Machine-learning estimates for known or invented materials (not calculations).

At the ML-r²SCAN with hybrid band edges level, B2O3/GaSb (remark: a learned potential made the glass; this method failed a lab check) shows a ΔEc (insulator minus the semiconductor) of 4.3 eV.

At the ML-r²SCAN with hybrid band edges level, amorphous Sn0.9La0.1O1.95 on GaN (remark: a learned potential made the glass; this method failed a lab check) shows a ΔEc (insulator minus the semiconductor) of -1.0 eV.

At the ML-r²SCAN with hybrid band edges level, Si0.6Zr0.4O1.71N0.19/InAs (remark: a learned potential made the glass; this method failed a lab check) shows a ΔEc (insulator minus the semiconductor) of 3.8 eV.

According to ML-r²SCAN with hybrid band edges, HfxTi1−xO2 (x = 0.6)/InAlAs2 (remark: a learned potential made the glass; this method failed a lab check) has a ΔEc (insulator minus the semiconductor) of 1.0 eV.

According to ML-r²SCAN with hybrid band edges, Si0.8Ta0.2O1.53N0.38/monolayer MoS2 (remark: a learned potential made the glass; this method failed a lab check) has a ΔEc (insulator minus the semiconductor) of 1.9 eV.

At the ML-r²SCAN with hybrid band edges level, B0.9Ga0.1O1.5/4H-SiC (remark: a learned potential made the glass; this method failed a lab check) shows a ΔEc (insulator minus the semiconductor) of 3.0 eV.

At the ML-r²SCAN with hybrid band edges level, CdSiO3/monolayer WSe2 (remark: a learned potential made the glass; this method failed a lab check) shows a ΔEc (insulator minus the semiconductor) of 0.0 eV.

At the ML-r²SCAN with hybrid band edges level, amorphous GeO on InAs (remark: a learned potential made the glass; this method failed a lab check) shows a ΔEc (insulator minus the semiconductor) of 2.6 eV.

At the ML-r²SCAN with hybrid band edges level, Si0.6Zr0.4O1.71N0.19/AlGaAs2 (remark: a learned potential made the glass; this method failed a lab check) shows a ΔEc (insulator minus the semiconductor) of 1.6 eV.

At the ML-r²SCAN with hybrid band edges level, MgO0.61N0.26/GaN (remark: a learned potential made the glass; this method failed a lab check) shows a ΔEc (insulator minus the semiconductor) of 0.0 eV.

According to ML-r²SCAN with hybrid band edges, amorphous Ge2Sm2O7 on GaN (remark: a learned potential made the glass; this method failed a lab check; 4f levels left out) has a ΔEc (insulator minus the semiconductor) of 1.4 eV.

According to ML-r²SCAN with hybrid band edges, YN/monolayer MoS2 (remark: a learned potential made the glass; this method failed a lab check) has a ΔEc (insulator minus the semiconductor) of 1.5 eV.